Estimates, from a fitted model

Columns: ML-estimated band gap [eV]; ML-estimated bulk modulus B [GPa]
Lu2 Se3 2.4 55
Li2 Mg2 N6 Si2 Sr2 3.9 110
Ba2 Ga4 H2 O9 4.3 80
BaCu0.75Na0.25SbTe3 0.75 30
CsI0.7F0.3 6.1 15
As1 Ga1 Hg3 K1 O6 2.8 49
Pr2Ga0.3267In0.0033SbSe5 1.1 53
CsAg5P2Se7.2S0.8 1.8 32
K2CuCl4 1.9 18
Li3 Mg2 O6 Sb1 5.2 110
Fe0.85Na0.15N2C2S2 3.2 20
FeAgSe0.8S1.2 0.55 49
Br3 Cr1 F9 N3 2.8 9
NaTlS2 [P-31m] 2.1 29
Cl6 Na1 Rb2 Sb1 3.1 17
CsBiZr2Se6 1.0 26
Rb3Nd3P4S15.6Se0.4 2.9 26
Li0.52Cd0.48Ga0.2Ge1.8N3 3.1 140
Na1 O2 Sb1 2.8 36
Cs6Bi4.2Sb16.8Se34Cl 1.0 25
Ga0.1Dy1.9Se3 [P61] 2.0 68
La3Cu0.97Tl0.03GeSe7 1.9 57
Bi3 K1 O5 2.8 32
Gd0.96Tb0.04V2BiO8 2.7 110